Estimates for ideal, clean interfaces

* film of Fe3C(110) on Mo3B2(100): estimated r2SCAN+rVV10 work of separation 4.5 J/m²
* film of CaAg(111) on TiSi2(021) [Cmcm]: estimated r2SCAN+rVV10 work of separation 1.9 J/m²
* film of Cu(100) on Ti9Se2(010): estimated r2SCAN+rVV10 work of separation 2.6 J/m²
* film of hexagonal ZnS(0001)A [4H polytype] on Mg2Si(111): estimated r2SCAN+rVV10 work of separation 0.5 J/m²